amorphous Ga83C17 at 2.383 g/cm³ by ML-r2SCAN+rVV10 (remark: a learned potential made the glass) -> energy of formation from the elements 0.21 eV per atom
melt-quenched amorphous Sn0.49Te0.28Ge0.23O2 by ML-r2SCAN+rVV10 (remark: a learned potential made the glass) -> energy of formation from the elements -1.57 eV per atom